Ta4Hf2Si3C3 [C2/c, No. 15]; ML-r2SCAN; plasma frequency: 4.2 eV
ScTe [P-3m1]; ML-r2SCAN, from the Fermi surface; mean plasma frequency: 2.6 eV
Sr2Pt4SnGe3 [P-4m2, No. 115]; ML-r2SCAN; plasma frequency: 4.7 eV
Ni19Mo2P3 [Cm, No. 8]; ML-r2SCAN; plasma frequency: 2.0 eV
Li3Mg18Mn5Ga21 [P6_3mc, No. 186]; ML-r2SCAN, from the Fermi surface; mean plasma frequency: 2.5 eV
Cr4CoIr3 [I4/mmm, No. 139]; ML-r2SCAN; plasma frequency: 4.3 eV
V6CuNi5 [P2/m, No. 10]; ML-r2SCAN; plasma frequency: 3.1 eV
Sr8RhO2 [C2/m, No. 12]; ML-r2SCAN; plasma frequency: 1.9 eV
Cs2V2Ge6Sb3Te8 [R3m]; ML-r2SCAN; plasma energy in r2SCAN: 0.9 eV
AlPd6Mg8 [R-3, No. 148]; ML-r2SCAN; plasma frequency: 5.6 eV
Nd14Be7Zn17Cr [Cc, No. 9]; ML-r2SCAN; plasma frequency: 1.7 eV
Pd5In [C2/m]; ML-r2SCAN; plasma frequency: 4.9 eV
Re6Ge14Bi3Rh15 [P4/mbm]; ML-r2SCAN, from the Fermi surface; mean plasma frequency: 2.4 eV
ScTa4Ge2Ir8Ru [C2/m]; ML-r2SCAN; plasma frequency: 3.4 eV
Sc2Pt4InGe [Amm2, No. 38]; ML-r2SCAN; plasma frequency: 3.7 eV
VMnOsGe [F-43m, No. 216]; ML-r2SCAN; plasma frequency: 1.7 eV
AgAu4 [C2/m, No. 12]; ML-r2SCAN; plasma frequency: 8.3 eV
Zr3Cr2MoAs3 [I-4m2, No. 119]; ML-r2SCAN; plasma frequency: 2.4 eV
HfZr4TiNbCo [I4mm, No. 107]; ML-r2SCAN; plasma frequency: 3.6 eV
La4Y6Sc7In3N10 [Immm, No. 71]; ML-r2SCAN; plasma energy in r2SCAN: 2.1 eV
Ca3Ni4In2 [C2/m, No. 12]; ML-r2SCAN, from the Fermi surface; mean plasma frequency: 3.8 eV
Ca2RhCu [P2_1/m, No. 11]; ML-r2SCAN; plasma frequency: 2.5 eV
Hf2FeCo2 [Immm, No. 71]; ML-r2SCAN; plasma frequency: 3.2 eV
Mn2Al2Fe3Sb [C2/c, No. 15]; ML-r2SCAN; plasma frequency: 2.9 eV
TaVRh [Amm2, No. 38]; ML-r2SCAN; plasma frequency: 2.3 eV
V6FePd [Pm-3, No. 200]; ML-r2SCAN; plasma frequency: 2.8 eV
TiAg11Al [C2/m, No. 12]; ML-r2SCAN; plasma frequency: 3.7 eV
MnPt4Cu3 [I4/mmm, No. 139]; ML-r2SCAN; plasma frequency: 4.5 eV
Ta6ZnNiS12 [P6_322, No. 182]; ML-r2SCAN; plasma frequency: 1.4 eV
Hf11TaW9N6 [P4/mmm, No. 123]; ML-r2SCAN; plasma frequency: 4.2 eV
Sc2Zr2Tl4C3 [P-3m1, No. 164]; ML-r2SCAN; plasma frequency: 4.1 eV
NiRh2Ag3 [P4/mmm, No. 123]; ML-r2SCAN; plasma energy in r2SCAN: 5.3 eV